Neural-network predictions for real and hypothetical materials:

ML-r2SCAN+U+rVV10, with HSE06's ε∞ run on MoU₇Ca₂O₂₂ (R3) finished: ε(0) = 20
ML-HSE06 run on ZnCu₂GeSe₂S₂ (Pmn2₁), N atom occupying a Se lattice site (N_Se) (remark: further charges may be stable) finished: (0/−1) level relative to the valence band maximum = 0.2 eV
ML-r2SCAN run on C49 titanium digermanide, neutral missing Ge atom (V_Ge), Ge-rich chemical potentials finished: E_f = 0.8 eV
ML-r2SCAN run on Pr3PdRh2Pb3 (P63/mmc) (remark: 4f levels left out) finished: estimated electronic band gap = 0.0 eV
ML-r2SCAN+rVV10 with HSE06 band edges run on Sb₂Te₃ (0001)/cubic CdS (111)A heterostructure finished: VBO (Sb₂Te₃ − CdS) = 0.6 eV
ML-r2SCAN+U run on MgFe₂(AsO₄)₂(OH)₂·8H₂O (P-1) finished: estimated electronic band gap = 2.9 eV
ML-r2SCAN run on BiYLa₂S₄ (P2/m) finished: formation energy per atom = -2.1 eV per atom
ML-r2SCAN with HSE06 band edges run on Mo₃Si/AlN (0001) Schottky contact (remark: this method failed a lab check) finished: ΦBn = 2.4 eV